Machine-learning estimates, not calculations

Task: estimate the ML-estimated r2SCAN+rVV10 result for the Pt(001)/diamond-type C(111) interface (remark: this method failed its lab check).
Answer: work of separation 2.27 J/m²

Q: What does ML-estimated r2SCAN+rVV10 give for an Ag2F(10-10)/TaO2(101) stack?
A: The work of separation is 2.01 J/m².

Task: estimate the ML-estimated r2SCAN+rVV10 result for R-3c MgCO3(10-14) on P212121 Ag2SiO3(001).
Answer: work of separation 0.75 J/m²

Task: estimate the ML-estimated r2SCAN+rVV10 result for R-3c AlF3(01-12) on P-3m1 CaZn2P2(0001).
Answer: work of separation 0.4 J/m²

Task: estimate the ML-estimated r2SCAN+rVV10 result for a BaNbO3(110)/NaCl(110) stack (remark: this method failed a lab check: work of separation).
Answer: work of separation 1.08 J/m²

Q: What does ML-estimated r2SCAN+rVV10 give for a WS2(0001)/Mg2V2O7(001) stack?
A: The work of separation is 0.28 J/m².

Task: estimate the ML-estimated r2SCAN+rVV10 result for CuAu(101) on Mo2N(101) (anti-anatase structure) (remark: this method has passed no lab check, and failed one on pairs that react).
Answer: work of separation 2.68 J/m²

Task: estimate the ML-estimated r2SCAN+rVV10 result for R-3m B13C2(0001) on Fm-3m AgBr(100) (remark: this method failed a lab check: work of separation).
Answer: work of separation 1.27 J/m²

Task: estimate the ML-estimated r2SCAN+rVV10 result for a ScPt3(110)/LaS(100) stack.
Answer: work of separation 2.83 J/m²

Task: estimate the ML-estimated r2SCAN+rVV10 result for the Sn(100)/ZnF2(100) interface (remark: this method has passed no lab check, and failed one on pairs that react).
Answer: work of separation 0.32 J/m²

Q: What does ML-estimated r2SCAN+rVV10 give for a Pb(100)/TiSb2(101) stack?
A: The work of separation is 1.02 J/m².

Task: estimate the ML-estimated r2SCAN+rVV10 result for a LiGa(111)/VH2(111) stack.
Answer: work of separation 1.1 J/m²

Q: What does ML-estimated r2SCAN+rVV10 give for the CoAl(110)/rock salt-type TaN(001) interface (remark: this method has passed no lab check, and failed one on pairs that react)?
A: The work of separation is 3.14 J/m².

Q: What does ML-estimated r2SCAN+rVV10 give for a Pt2Te3(0001)/TaVO5(010) stack (remark: this method failed a lab check: work of separation)?
A: The work of separation is 0.28 J/m².

Q: What does ML-estimated r2SCAN+rVV10 give for a NbP(001)/Ag2GeO3(001) stack (remark: this method failed a lab check: work of separation)?
A: The work of separation is 3.28 J/m².

Q: What does ML-estimated r2SCAN+rVV10 give for Fm-3m ZrN(100) on Fm-3m NaCl(100) (remark: this method failed a lab check: work of separation)?
A: The work of separation is 0.39 J/m².